Estimates, from a fitted model

# ML-estimated formation enthalpy [eV/atom]; ML-estimated Debye temperature θ_D [K]; ML-estimated Youngs modulus [gigapascals]; ML-estimated melting point [K]; ML-estimated highest phonon frequency [cm⁻¹]
Cs2Fe2BiSBr9: -1.07, 120, 17, 702, 317
LuAu2 (space group Fd-3m): -0.81, 220, 130, 1843, 163
Bi1.92Ru2O6.8S0.08: -1.23, 380, 180, 1450, 711
Al4Sn2P2O13: -2.76, 440, 100, 1259, 1174
intermetallic CaNd2: -0.03, 170, 33, 1090, 129
thallium copper oxide (TlCu3O2): -0.55, 160, 30, 951, 582
intermetallic Ca3Ag5: -0.27, 210, 49, 955, 186
intermetallic HfAl0.8Zn2.2: -0.39, 350, 170, 1447, 290
CdTeCl6: -0.89, 160, 20, 576, 312
potassium neodymium oxide (KNdO2): -2.93, 370, 120, 2120, 429
Co2Al: -0.32, 470, 190, 1591, 365
intermetallic AlIr3: -0.47, 320, 340, 2066, 297
intermetallic Ti0.94Zr0.06Pd3: -0.67, 370, 240, 1799, 233
calcium telluride (Ca2Te): -1.28, 260, 58, 1867, 205
cubic Pr2Se2O7 (space group Fd-3m, #227): -2.42, 350, 100, 1379, 796
lutetium oxide (LuO2): -3.35, 400, 210, 2381, 799
HoFe2BrO4: -2.29, 360, 110, 1674, 685
Ba2Sr(TaO4)2: -3.30, 340, 140, 2029, 854
orthorhombic gadolinium scandium selenide (GdScSe3) (space group Pnma, #62): -2.00, 250, 80, 1691, 255
cubic cesium neodymium rubidium iodide (Cs2NdRbI6) (space group Fm-3m, #225): -1.73, 99, 14, 957, 143
gallium oxide (Ga2O5): -1.46, 500, 140, 1200, 969
intermetallic MnNb2: -0.06, 370, 170, 1955, 296
SrLi3H8Cl3O5: -1.64, 360, 37, 685, 2937
K2Dy3Cl8I11: -1.43, 110, 14, 673, 256